However they are worded, all statements below give machine-learned estimates of the named method's results, not calculations or measurements. Some random noise has been added.

The ML-predicted HSE06 pairing energy for neutral defects (positive means attraction) for the Si-W pair (Si_P–W_i) in InP is 2.2 eV.
Checked the ML-predicted HSE06 binding energy (positive if they attract) (between neutral defects) for the cadmium-bismuth pair (Cd$_\text{Zn}$–Bi$_\text{S}$) in zinc blende ZnS (F$\bar{4}$3m, no. 216) and got about 0.6 eV.
According to ML-predicted HSE06, the pair binding energy for neutral pair from neutral constituents (energy released on pairing) for the bismuth–nitrogen complex (Bi_N–N_i) in BN (F-43m) equals about 1.8 eV.
What does ML-predicted HSE06 give for the binding energy (positive if they attract) (between neutral defects) of a Mn interstitial neighboring a native Zr interstitial in zircon (ZrSiO4)? 0.1 eV.
Next is the (Vac_O + As_O) complex in cuprous oxide (Pn-3m), where ML-predicted HSE06 puts the pairing energy (energy cost of separating the pair) for neutral defects at 1.11 eV.
The entry for an added B atom on top of the layer and a single S atom replacing Se on neighbouring sites in monolayer molybdenum diselenide records the ML-predicted HSE06 association energy (energy released on pairing, with all species neutral) as 0.6 eV.
Using ML-predicted HSE06, we find that the pairing energy (> 0 is attractive) for neutral defects for Nb(i)–B(i) in zincblende ZnS is about 3.4 eV.
Entry for Bi on N's site next to Br on N's site in beta-Si3N4 (P63/m): ML-predicted HSE06 binding energy Eb (neutral defects, energy cost of separating the pair) = 0.14 eV.
For the (Wᵢ + Taᵢ) complex in 2H-WS₂, the complex binding energy (neutral defects, positive = bound) expected from ML-predicted HSE06 is 0.9 eV.
Note that the ML-predicted HSE06 binding energy of the complex for neutral defects (isolated defects minus complex) for Pd in an interstitial position paired with a Ni dopant on a Zn site in zinc blende ZnS (F-43m, No. 216) is about 1.5 eV.
Our ML-predicted HSE06 estimate of the binding energy of the complex for neutral defects (isolated defects minus complex) for Ru on Ga's site next to interstitial B in zinc-blende GaSb (F-43m) is 2.1 eV.
If you need the binding energy of the complex for neutral defects (energy cost of separating the pair) for Bi on O's site next to interstitial W in HfZrO4 (Pc, an ordered alloy), ML-predicted HSE06 gives 2.8 eV.
This section concerns P on O's site next to interstitial Ag in Si2N2O (Cmc21), whose binding energy (positive if they attract) (between neutral defects) in ML-predicted HSE06 is about 4.0 eV.
